Estimates for ideal, clean interfaces

compound; method; work of separation W_sep [J m⁻²]
hexagonal zirconium monotelluride (112̄0)/orthorhombic nickel monosilicide (011) interface; estimated r2SCAN+rVV10; 1.92
trigonal Ti₃O(0001)/cubic calcium(111) interface; estimated r2SCAN+rVV10; 2.19
cubic BaNbO₃(100)/orthorhombic trinickel boride (001) interface; estimated r2SCAN+rVV10; 2.57
cubic AuZn(110)/cubic Sc₃InN(110) interface; estimated r2SCAN+rVV10; 2.54